# ML estimates for real and hypothetical materials (not calculations)

With ML-r2SCAN+U, we obtain for SrCaMn<sub>2</sub>O<sub>6</sub> (space group Pmc2<sub>1</sub>) a G of 112 GPa.

Calculations on Bi<sub>3</sub>Te<sub>2</sub>ClO<sub>5</sub> (space group C2/m) with ML-DFT-r2SCAN yield a G of 16.5 GPa.

Calculations on Hg<sub>3</sub>Tl<sub>3</sub>S (space group P2<sub>1</sub>/m) with ML-DFT-r2SCAN yield a formation energy from the elements of -0.14 eV/atom.

With ML-DFT-r2SCAN, we obtain for ZrZn<sub>7</sub>Sb<sub>2</sub> (space group I4/mmm) a G of 22.8 GPa.

With ML-DFT-r2SCAN, we obtain for YbC2 (space group P-6m2) a room-temperature resistivity of 30.5 μΩ cm.

Calculations on Tl2Mg2UTe4 (space group Imm2) with ML-r2SCAN+rVV10 yield a valence-band hole effective mass of 2.63 m₀.

With an ML model of a dielectric-dependent hybrid + SOC, we obtain for the interface of PbSnO<sub>3</sub> with LaScO<sub>3</sub> grown on BaSn<sub>0.5</sub>Ti<sub>0.5</sub>O<sub>3</sub>(001) (remark: this method failed a lab check) a CBM of LaScO<sub>3</sub> relative to PbSnO<sub>3</sub> of 2.59 eV.

Calculations on Ge<sub>3</sub>NbO<sub>8</sub> (space group P1) with ML-DFT-HSE06 yield a predicted VBM–CBM gap of 1.90 eV.

With ML-DFT-r2SCAN, we obtain for Fe<sub>4</sub>RhIr (31-2) (space group C2/m) a γ<sub>surf</sub> of 2.37 J/m^2.

Calculations on amorphous Si<sub>0.79</sub>Mg<sub>0.17</sub>Te<sub>0.04</sub>O<sub>0.468</sub>N<sub>0.908</sub> with ML-DFT-r2SCAN (remark: a learned potential made the glass) yield a dielectric constant κ (static) of 8.5.

With ML-DFT-r2SCAN, we obtain for SrSi (space group Pnma) a formation energy from the elements of -0.54 eV/atom.

With ML-HSE06 + SOC, we obtain for In0.75Ga0.25As/In0.4375Al0.5625As on GaSb(001) (remark: this method failed a lab check) a CBM of In<sub>0.4375</sub>Al<sub>0.5625</sub>As relative to In<sub>0.75</sub>Ga<sub>0.25</sub>As of 0.69 eV.